Properties predicted by machine learning (not first-principles results)

Compound; Symmetry; Case; Functional; Remark; Result
Ir(111)/wurtzite-structured BeO(11−20) interface; -; -; ML-r²SCAN+rVV10 with HSE06 band edges; -; n-type SBH 5.76 eV
Cs8SbNb7O24; R3; V_Nb, growth conditions most conducive to defect formation; ML-r²SCAN with HSE06 band edges; further charges may be stable; formation energy ΔEf with the Fermi level at the center of the bandgap 3.64 eV